Estimates for ideal, clean interfaces

formula; method; remark; work of separation [J m⁻²]
Pm-3n W(100) on R-3m PdCoO2(01-15); estimated r²SCAN+rVV10; -; 4.51
film of P-3m1 Zr5Te6(11-20) on R-3m KTbS2(0001); estimated r²SCAN+rVV10; this method failed a lab check: work of separation; 0.37
film of P63/mmc Sr(10-11) on R-3m RbYS2(10-14); estimated r²SCAN+rVV10; this method failed a lab check: work of separation; 0.56
film of P4mm BaTiO3(100) on F-43m BN(100); estimated r²SCAN+rVV10; -; 2.86
Au(111)–ZrSi(111) (FeB type) interface; estimated r²SCAN+rVV10; this method has passed no lab check, and failed one on pairs that react; 2.77
film of I4/mmm ZrH2(101) on Pnma SrNbO3(010); estimated r²SCAN+rVV10; -; 1.92
film of P42/mnm MgF2(110) on Fm-3m ZrO2(111); estimated r²SCAN+rVV10; -; 0.85
film of Pm-3m Sc3InN(100) on P42/mnm FeF2(001); estimated r²SCAN+rVV10; this method failed a lab check: work of separation; 2.62
Sn(100)–MgWO4(010) (wolframite type) interface; estimated r²SCAN+rVV10; this method failed a lab check: a work of adhesion's change between two substrates; 0.37
film of Fddd SrN6(001) on C2/m Al2O3(100); estimated r²SCAN+rVV10; -; 0.43
film of P4/nmm TaMoN(001) on Fm-3m BaSe(100); estimated r²SCAN+rVV10; this method failed a lab check: work of separation; 0.75
film of Pm-3m VTc(100) on P4/mmm K2PtCl4(001); estimated r²SCAN+rVV10; this method failed a lab check: work of separation; 2.25
film of Cmcm ZrGe2(010) on P-3m1 Ag2F(10-10); estimated r²SCAN+rVV10; -; 2.39
film of P63/mcm Ti5Si3(10-10) on I-42d SiO2(110); estimated r²SCAN+rVV10; this method failed a lab check: work of separation; 2.73
film of R-3m RbDyO2(10-14) on I-42d AgGaTe2(101); estimated r²SCAN+rVV10; -; 0.46
film of P-6m2 NbN(10-12) on P-6m2 WN(10-10); estimated r²SCAN+rVV10; -; 3.7
film of P21/m Ir4Si5(10-1) on Cmcm Nb2B3(010); estimated r²SCAN+rVV10; -; 3.81
film of P63/mmc Ru(0001) on I-43d Y2C3(110); estimated r²SCAN+rVV10; -; 2.89
film of Pnma IrSi(101) on Pm-3m HoTl(110); estimated r²SCAN+rVV10; -; 2.77
film of P4/mcc NbTe4(110) on Cc Ga2Se3(010); estimated r²SCAN+rVV10; this method failed a lab check: work of separation; 0.36
film of Cmcm NiB(110) on Fm-3m Co2FeAl(100); estimated r²SCAN+rVV10; -; 4.2
film of C2/m CuAl(001) on P6422 TaSi2(0001); estimated r²SCAN+rVV10; -; 3.29
film of P4/mcc TaTe4(100) on F-43m InSb(100); estimated r²SCAN+rVV10; this method failed a lab check: work of separation; 0.89
film of P63/mcm Zr5Al3C(10-10) on Fm-3m Ag(100); estimated r²SCAN+rVV10; -; 2.82
Fd-3m LaMg2(100) on P63/mmc Tm(0001); estimated r²SCAN+rVV10; -; 2.1
film of Fm-3m Rb2TeCl6(111) on R-3m SnSb2Te4(0001); estimated r²SCAN+rVV10; -; 0.21
film of P63/mmc Re(0001) on P63/mmc Zr3Al3C5(0001); estimated r²SCAN+rVV10; -; 3.47
film of P4/mmm NbRu(110) on Pm-3m ThRh3(100); estimated r²SCAN+rVV10; -; 5.46
film of Pnma Ni2Ge(100) on Pnma TiSi(110); estimated r²SCAN+rVV10; -; 3.09
film of P21/c Ca3WO6(010) on Fm-3m CeO2(110); estimated r²SCAN+rVV10; -; 1.41
I4/mmm Y2BiO2(103) on P-6m2 TaN(10-10); estimated r²SCAN+rVV10; -; 1.33
film of Fm-3m Pd(110) on C2/m In2Si2O7(010); estimated r²SCAN+rVV10; this method failed a lab check: work of separation; 1.74